Estimated by a model fitted to DFT

At the surrogate HSE06 level, S_Se-Sn_Zn in zinc-blende ZnSe (remark: shallow levels aren't counted) shows an E(2+/0) - E_VBM of 1.48 eV.
At the ML-HSE06 level, S on Ge's site next to interstitial Cl in diamond-cubic Ge (Fd-3m) shows a binding energy for (S_Ge-Cl_i)¹⁺ formed from S_Ge⁰ + Cl_i¹⁺ (energy cost of separating the pair) of 1.67 eV.
At the ML-predicted HSE06 level, Pt on Si's site next to interstitial Cl in diamond cubic Si (Fd-3m) shows a binding energy for (Pt_Si-Cl_i)⁰ formed from Pt_Si¹⁻ + Cl_i¹⁺ (energy cost of separating the pair) of 1.23 eV.
According to ML-HSE06, Al on In's site next to interstitial C in bixbyite In2O3 (Ia-3) has a binding energy for neutral defects (energy cost of separating the pair) of 0.72 eV.
According to ML-predicted HSE06, Fe on Ga's site next to interstitial O in wurtzite GaN (P63mc) (remark: shallow levels aren't counted) has an E(0/2−) - E_VBM of 2.51 eV.
According to ML-estimated r2SCAN, C-vacancy-assisted migration of C-site Ni in rock-salt TiC has a migration barrier of 4.59 eV.
At the ML-predicted HSE06 level, Te_O-Vac_O in wurtzite BeO (P6_3mc) (remark: shallow levels aren't counted) shows an E(4+/3+) - E_VBM of 0.37 eV.
According to ML-HSE06, Al on Si's site next to interstitial Li in alpha-quartz SiO2 (P3221) has a binding energy for neutral defects (energy cost of separating the pair) of 7.39 eV.
According to estimated r2SCAN, Ni-vacancy-assisted migration of Ni-site Na in orthorhombic NiSi has a migration barrier of 2.59 eV.
At the ML-HSE06 level, Sb on Al's site next to interstitial Cl in α-Al2O3 (R-3c) shows a binding energy for (Sb_Al-Cl_i)³⁻ formed from Sb_Al²⁻ + Cl_i¹⁻ (energy cost of separating the pair) of 0.2 eV.
According to ML-predicted HSE06, C on O's site next to interstitial O in hexagonal La2O3 (P-3m1) has a binding energy for neutral defects (energy cost of separating the pair) of 3.71 eV.
At the surrogate HSE06 level, Mg on Ge's site next to N on Ge's site in zinc-blende SiGe (F-43m) (an ordered alloy) shows a binding energy for (Mg_Ge-N_Ge)¹⁻ formed from Mg_Ge²⁻ + N_Ge¹⁺ (energy cost of separating the pair) of 1.23 eV.